ML-r²SCAN predicts that amorphous Mo64Ti24N12 (remark: a learned potential made the glass) has a ρ of 8.32 g cm⁻³.
ML-r2SCAN+U+rVV10 predicts that VBrF₂ (Pbam) has a predicted electronic band gap of 1.17 eV.
ML-r²SCAN predicts that Pd3B on CdS(10-10) has an interface energy of 0.82 J/m2.
ML-HSE gives ordered Li₂HgTe₁.₇₅Se₀.₂₅ (P3̄1m) a predicted electronic band gap of 1.59 eV.
ML-HSE gives Cs2PBr5 (I4mm) a predicted electronic band gap of 3.17 eV.
ML-r2SCAN+rVV10 predicts that R-3m GeSb2Te4(0001) on F-43m BeTe(111)B, fit 2 (remark: this method failed a lab check) has a W_sep of 0.39 J/m2.
ML-r²SCAN gives MnPdCu₂ (P4/mmm) a bulk modulus B of 150 GPa.
ML-r2SCAN+rVV10 gives ordered LaI₂.₅Cl₀.₅ (Pm) a conduction-band effective mass of 9.1 mₑ.
ML-r2SCAN+rVV10 gives Cs₃Ge₂PaTe₆ (C2/m) a hole eff. mass of 0.97 mₑ.
ML-HSE gives La₅Sc₂Cr₃W₅O₃₀ (R3m) a clamped-ion dielectric permittivity ε(∞) of 4.74.
ML-HSE gives Ra6Al2TeO12 (Fmmm) a predicted electronic band gap of 3.87 eV.
an ML model of the study of adsorption in HSE06 (starting from r2SCAN's structures) gives the (0001) Ce₂S₁₇ surface (R3̄m) a HSE06 ΔE_ads(S) of 0.77 eV.
ML-r²SCAN gives Zr₄ZnAs (P4/mcc) (remark: without LO-TO splitting) a maximum zone-center phonon frequency (no LO-TO splitting) of 251 cm⁻¹.
ML-r²SCAN gives the (001) CuCo₂Ge₃ surface (P4/mmm) a ΔE_NH₃* (r2SCAN) of -0.66 eV.
ML-r2SCAN+rVV10 gives LiAg₂UCl₈ (P2/m) a predicted electronic band gap of 0.30 eV.
ML-r2SCAN with HSE06 band edges gives VIr on SiGe(001) (remark: this method failed a lab check) a barrier height ΦBn of 0.71 eV.